# Neural-network predictions for possibly hypothetical materials (not first-principles results)

[ML-r2SCAN+rVV10 with HSE06 band edges] Sb(0001) on AlF3(10−10) (rhombohedral trifluoride structure): electron barrier height = 2.19 eV
[ML-r2SCAN+rVV10 with HSE06 band edges] Ag(001) on B2O3(01−11) (trigonal boria structure): electron barrier height = 2.72 eV